Estimated by a model fitted to DFT

## silica(101) (α-cristobalite type) covered by potassium(110)
surrogate r²SCAN+rVV10 results
remark: this method failed a lab check: a work of adhesion's change between two substrates
work of separation W_sep: 0.37 J/m^2

## molybdenum(110) (Im-3m) deposited on Pt2Ge3(100) (Pnma)
surrogate r²SCAN+rVV10 results
work of separation W_sep: 3.57 J/m^2

## nickel arsenide (10-10) (P6_3/mmc) deposited on TiGa3(112) (I4/mmm)
surrogate r²SCAN+rVV10 results
work of separation W_sep: 1.88 J/m^2

## nickel germanide (101) (Pnma) deposited on lithium(110) (Im-3m)
surrogate r²SCAN+rVV10 results
work of separation W_sep: 2.13 J/m^2

## R-3m TlErS2(0001) on P42/mnm ZnF2(110)
surrogate r²SCAN+rVV10 results
work of separation W_sep: 0.25 J/m^2

## ThIr5(11-21) (P6/mmm) deposited on alumina(01-12) (R-3c)
surrogate r²SCAN+rVV10 results
remark: this method failed a lab check: work of separation
work of separation W_sep: 2.19 J/m^2

## tungsten diselenide (0001) (P6_3/mmc) deposited on silver aluminum telluride (110) (I-42d)
surrogate r²SCAN+rVV10 results
work of separation W_sep: 0.2 J/m^2

## α-MoB-structured tungsten monoboride (112) covered by AgMg(110)
surrogate r²SCAN+rVV10 results
remark: this method has passed no lab check, and failed one on pairs that react
work of separation W_sep: 2.46 J/m^2

## I-4 Ni3P(110) on Fm-3m BaF2(110)
surrogate r²SCAN+rVV10 results
remark: this method failed a lab check: work of separation
work of separation W_sep: 0.55 J/m^2

## Fm-3m HfO2(110) on I-43d Sc4C3(110)
surrogate r²SCAN+rVV10 results
work of separation W_sep: 3.62 J/m^2

## P4/mmm FePt(101) on Pnma NiGe(001)
surrogate r²SCAN+rVV10 results
work of separation W_sep: 2.67 J/m^2

## indium monoselenide (0001) (R3m) deposited on cesium dichloroiodide (01-12) (R-3m)
surrogate r²SCAN+rVV10 results
work of separation W_sep: 0.13 J/m^2